Approximate values from a learned model for materials that may not exist (not first-principles results):

crystal & method & remark & work per unit area to separate the interface without relaxation [J m⁻²] \\
\hline
crystalline W3CoC4 on amorphous Al2O3 with 4.5 O/nm² between them & ML-r2SCAN & a learned potential made the glass & 2.20 \\